Surrogate-model predictions for possibly hypothetical materials (not calculations):

an ML model of a dielectric-dependent hybrid + SOC gives the interface of β-Al<sub>0.75</sub>In<sub>0.25</sub>GaO<sub>3</sub> with β-Al<sub>0.5</sub>In<sub>0.5</sub>GaO<sub>3</sub> grown on β-Ga<sub>2</sub>O<sub>3</sub>(010) (remark: this method failed a lab check) an electron barrier from the first layer into the second of -0.63 eV. an ML model of a dielectric-dependent hybrid + SOC predicts that the interface of β-Al<sub>0.25</sub>In<sub>0.25</sub>Ga<sub>1.5</sub>O<sub>3</sub> with β-AlIn<sub>0.25</sub>Ga<sub>0.75</sub>O<sub>3</sub> grown on β-Al<sub>0.75</sub>In<sub>0.5</sub>Ga<sub>0.75</sub>O<sub>3</sub>(001) (remark: this method failed a lab check) has an electron barrier from the first layer into the second of 0.49 eV.